A neutral O vacancy in ZnWSr2O6 in Cmmm (O-rich) was studied in ML-DFT (r2SCAN), where its formation energy equals 5.23 eV.
Within ML-DFT (r2SCAN), a neutral Ag monovacancy in AgVP2S6 in P2/c (Ag-rich chemical potentials) is found to have a formation energy of 0.97 eV.
A neutral N monovacancy in BaCN2 in R-3m (N-rich chemical potentials) was studied in ML-DFT (r2SCAN), where its formation energy equals 3.41 eV.
Within ML-DFT (r2SCAN), a neutral P monovacancy in BiLi3P2 in P63/mmc (P-rich chemical potentials) is found to have a formation energy of 1.35 eV.
Within ML-DFT (r2SCAN), a neutral O monovacancy in Pb3V3O11 in Pn-3 (O-rich chemical potentials) is found to have a formation energy of 0.59 eV.
Within ML-DFT (r2SCAN), a neutral K vacancy in K2Pd2Sn in Immm (K-rich) is found to have a formation energy of 1.06 eV.
A neutral La vacancy in LaAlTi in I41md (La-rich) was studied in ML-DFT (r2SCAN), where its formation energy equals 2.88 eV.
Within ML-DFT (r2SCAN), a neutral Sc monovacancy in ScHfAsP in P63/mmc (Sc-rich chemical potentials) is found to have a formation energy of 3.77 eV.
A neutral Se vacancy in MnGaAlTe3Se in C2221 (Se-rich) was studied in ML-r2SCAN+rVV10, where its formation energy equals 3.25 eV.
A neutral In monovacancy in CoInZrSe3 in Cmcm (In-rich chemical potentials) was studied in ML-DFT (r2SCAN), where its formation energy equals 0.36 eV.
Within ML-DFT (r2SCAN), a neutral Al monovacancy in YPtAl3 in I4mm (Al-rich chemical potentials) is found to have a formation energy of 1.95 eV.
A neutral Si monovacancy in BaRh2Si2 in I4/mmm (Si-rich chemical potentials) was studied in ML-DFT (r2SCAN), where its formation energy equals 3.23 eV.
A neutral Te vacancy in CdSnTe2 in I-42d (Te-rich) was studied in ML-r2SCAN+rVV10, where its formation energy equals 2.16 eV.
Within ML-DFT (r2SCAN), a neutral Sr monovacancy in Sr2Ag6In in P-3m1 (Sr-rich chemical potentials) is found to have a formation energy of 2.34 eV.
Within ML-r2SCAN+rVV10, a neutral Li monovacancy in Cs2LiVTe4 in Fddd (Li-rich chemical potentials) is found to have a formation energy of 2.59 eV.
Within ML-r2SCAN+rVV10, a neutral S monovacancy in K2Sn(SH)6 in R-3 (S-rich chemical potentials) is found to have a formation energy of 1.19 eV.